Estimates, from a fitted model

Table. ML-estimated ΔH_f [eV/atom].
CaGeN2: -0.84
GeW3 (No. 223): 0.00
SrCe0.86Y0.14O2.975: -3.53
AgCOAs: -0.16
Mn5Yb: -0.10
Fe2Na4Br4O3: -1.63
Ag3S2: -0.11
Bi2La: -0.81
Al1.61Fe0.39O3: -3.10
Ag3SbO4: -0.80
AgPO2: -1.51
CoCeO: -2.01
Au3Y5: -0.73
CdRb4O4: -1.26
MgHF0.98I0.02: -2.09
Rb12Si4S13 (No. 217): -1.38